Estimates for ideal, clean interfaces

a SrSn2As2(0001) (R-3m)/InGaO3(0001) (P63/mmc) junction was studied in estimated r²SCAN+rVV10 (remark: this method failed a lab check: work of separation), where its work of separation W_sep equals 0.5 J m-2.